Machine-learning estimates, not calculations

wurtzite AlN, substitutional P on the N site and the Fe_i defect side by side by surrogate HSE06 (remark: shallow levels aren't counted) -> transition level above valence band (+3/+2) 0.46 eV
diamond, nearest-neighbor pair of a Co_i interstitial and Be at a C site by surrogate HSE06 (remark: shallow levels aren't counted) -> +1/0 charge-state transition energy above the VBM 0.73 eV
monoclinic HfO2 in P21/c, La replacing a Hf atom beside In at a Hf site by estimated HSE06 (remark: shallow levels aren't counted) -> 0/-2 level relative to the VBM 1.31 eV
zinc-blende GaSb, Nb at a Ga site paired with S in place of one Sb atom by surrogate HSE06 (remark: shallow levels aren't counted) -> location of ε(+1/-1) above the valence band edge 0.71 eV
4H-SiC, Ga on C's site next to Pd on Si's site by ML-predicted HSE06 (remark: shallow levels aren't counted) -> thermodynamic charge transition level (-1/-2) from the valence band 2.42 eV
diamond cubic Si in Fd-3m, interstitial Cl next to interstitial Fe by ML-predicted HSE06 (remark: shallow levels aren't counted) -> location of ε(+1/0) above the valence band edge 0.98 eV
alpha-Al2O3 in R-3c, nearest-neighbor pair of a Cu_i interstitial and C at an O site by ML-HSE06 (remark: shallow levels aren't counted) -> transition level above valence band (0/-1) 4.66 eV
bixbyite Y2O3, single H interstitial directly beside the P_Y substitutional defect by surrogate HSE06 (remark: shallow levels aren't counted) -> (-1/-3) level measured from the valence band maximum 4.93 eV
β-Si3N4, nearest-neighbor pair of a Si_N substitution and Ag at a Si site by estimated HSE06 (remark: shallow levels aren't counted) -> -1/-2 ionization level above the VBM 3.32 eV
monoclinic ZrO2, complex of Ca replacing a Zr atom and a S_O substitution by ML-estimated HSE06 (remark: shallow levels aren't counted) -> +2/0 thermodynamic level (from VBM) 1.89 eV
molybdenite (MoS2) in P63/mmc, P on S's site next to interstitial Ni by ML-estimated HSE06 (remark: shallow levels aren't counted) -> thermodynamic 0/-1 level above the valence band 1.19 eV
bixbyite In2O3 in Ia-3, Mg_In-Re_In pair by ML-estimated HSE06 (remark: shallow levels aren't counted) -> transition level above valence band (+3/+2) 1.68 eV
orthorhombic Si2N2O, Re on Si's site next to W on Si's site by estimated HSE06 (remark: shallow levels aren't counted) -> thermodynamic charge transition level (+3/+2) from the valence band 1.34 eV
zinc-blende CdTe, Li on the Cd sublattice and a single N interstitial on neighbouring sites by estimated HSE06 (remark: shallow levels aren't counted) -> E(-1/-2) − E_VBM 1.14 eV
CuAu-I ordered InGaAs2 in P-4m2, Li on In's site next to Sc on Ga's site, an ordered alloy by ML-HSE06 (remark: shallow levels aren't counted) -> transition level above valence band (-1/-2) 0.25 eV
HfZrO4 in Pc, Lu on Hf's site next to interstitial Mn, an ordered alloy by estimated HSE06 (remark: shallow levels aren't counted) -> position of the +4/+3 level above the VBM 1.03 eV